ML estimates for materials that may not exist

Crystal; Symmetry; Method; SOC-corrected cohesive energy [eV per atom]
orthorhombic Nb-Zn-Ga-Ni compound NbZnGa₂Ni₄; Cmmm; ML-DFT-r2SCAN; 4.26
rhombohedral Zr₄WC₅ (zirconium tungsten carbide); R3̄m; ML-DFT-r2SCAN; 7.57
tetragonal BaRh₂AsP; I4mm; ML-DFT-r2SCAN; 4.84
tetragonal Zr-Ru-Zn compound ZrRu₉Zn₂; P4/mmm; ML-DFT-r2SCAN; 5.25
monoclinic Ho-Ga-Zn compound Ho₂Ga₂Zn; C2/c; ML-DFT-r2SCAN; 3.71
tetragonal Hf-Ta-Ni compound HfTaNi₂; I4̄m2; ML-DFT-r2SCAN; 5.94
tetragonal PrMnB₄ (praseodymium manganese boride); I4/mmm; ML-DFT-r2SCAN; 5.88
TiMg3Pt4; Pmma; ML-DFT-r2SCAN; 4.72
rhombohedral Rh-Ir-Pd compound Rh₂IrPd; R3̄m; ML-DFT-r2SCAN; 5.23
orthorhombic Hg₂CdS₃ (mercury cadmium sulfide); Cmc2₁; ML-r2SCAN+rVV10; 2.42
LaYAgCa; F-43m; ML-DFT-r2SCAN; 3.34
orthorhombic Sc-Co-Ir compound ScCo₂Ir; Ama2; ML-DFT-r2SCAN; 5.28
orthorhombic Ti-Cr-Nb compound Ti₅CrNb₆; Cmmm; ML-DFT-r2SCAN; 5.35
SrBi4O6Br2; I4/mmm; ML-r2SCAN+rVV10; 3.80
tetragonal Zr₂Pd₂Ag₂InAl; P4̄m2; ML-DFT-r2SCAN; 4.39
trigonal AcZnAsH; P3m1; ML-DFT-r2SCAN; 3.40
triclinic La-Sc-Ga-Ir compound LaScGaIr₂; P1̄; ML-DFT-r2SCAN; 5.55
tetragonal Ba-In-Au-Ga compound Ba₂InAu₃Ga₄; P4̄m2; ML-DFT-r2SCAN; 3.42
cubic Li-Mo-Os-Ir compound LiMoOsIr; F4̄3m; ML-r2SCAN+rVV10; 5.74
tetragonal Hf₂Ta₃CoSi₃ (hafnium tantalum cobalt silicide); I4̄2m; ML-DFT-r2SCAN; 6.61
orthorhombic Ni₃RuIr₂Ge₃ (nickel ruthenium iridium germanide); Amm2; ML-DFT-r2SCAN; 5.08
orthorhombic Pt₃Pb₂Te₂ (platinum lead telluride); Pmmn; ML-DFT-r2SCAN; 3.62
rhombohedral Y-Pd-V-Zn compound Y₄Pd₂VZn; R3̄m; ML-DFT-r2SCAN; 4.33
cubic Ni-Ir-Zn-Sn compound NiIrZnSn; F4̄3m; ML-DFT-r2SCAN; 4.01